Estimates, from a fitted model

For each compound: ML-estimated fundamental gap [electron-volts]; ML-estimated formation enthalpy [eV/atom]; ML-estimated bulk modulus [gigapascals]
orthorhombic Li0.1K0.9GeSe3 (Pna2_1): 2.0, -0.72, 17
orthorhombic C4H19Cs19Hg7N4S19 (Cmcm): 2.6, -0.64, 15
CsPr0.1Sb1.9S4: 2.0, -0.67, 19
Sc2Mo3O12: 3.9, -2.56, 27
Cs0.9Rb0.1Nd2Ag3Te5: 1.3, -1.03, 33
Mg3Sc2Sn9N16: 2.2, -0.47, 160
LiYb4SbPbS9: 1.5, -1.57, 61
SiAg2HgSe4: 1.5, -0.32, 47
Hg0.95Cd0.05S: 1.4, -0.28, 42
Al3Zn2P3Se2S4: 2.1, -0.89, 59
Ba4Lu2Ta2Al2O15: 4.5, -3.48, 150
SrK3EuSiS6: 2.0, -1.72, 33
cubic Co0.87Fe0.13O (Fm-3m): 2.9, -1.33, 180
La0.1Al3.9CON3: 4.6, -1.62, 150
NbCu3Se3.85S0.15: 2.2, -0.58, 38
AsOF3: 6.2, -1.97, 14
SrTm2Te4: 1.5, -1.66, 43
KSb3PbS6: 1.6, -0.50, 24
Ga8Se9S3: 2.4, -0.89, 45
BaMnPS6: 2.5, -1.00, 37
Li2EuSiSe4: 2.4, -1.42, 39
rhombohedral B4Si (R-3m): 1.9, -0.07, 170
Ce0.8Bi0.2TaO4: 2.9, -3.32, 150
LaDy3ScGaS9: 1.9, -2.09, 79